Surrogate-model predictions for known or invented materials (not simulated directly).

[ML-DFT (r2SCAN)] amorphous La60Ga29As11 oxide (remark: a learned potential made the glass): predicted gap with tail states = 3.79 eV
[ML-hybrid DFT (HSE06)] Ta0.42Al0.34Ga0.24O1.92 glass (remark: a learned potential made the glass): predicted gap with tail states = 4.87 eV
[ML-r2SCAN+D3] Se0.61As0.17S0.13Sb0.09 glass (remark: a learned potential made the glass): predicted gap without tail states = 1.48 eV
[ML-DFT (r2SCAN)] Si0.51Ti0.32Al0.17O1.92 glass (remark: a learned potential made the glass): predicted gap with tail states = 3.13 eV
[ML-DFT (r2SCAN)] silicon yttrium titanium oxynitride glass (Si0.53Y0.39Ti0.08O1.427N0.252) (remark: a learned potential made the glass): predicted gap with tail states = 2.81 eV
[ML-r2SCAN+D3] amorphous Si26Se63Te11 (remark: a learned potential made the glass): predicted gap without tail states = 1.91 eV
[ML-DFT (r2SCAN)] amorphous Y59Al25As9La7 oxide (remark: a learned potential made the glass): predicted gap with tail states = 3.96 eV
[ML-DFT (r2SCAN)] Sc0.7Si0.21Mg0.09O1.56 glass (remark: a learned potential made the glass): predicted gap with tail states = 4.17 eV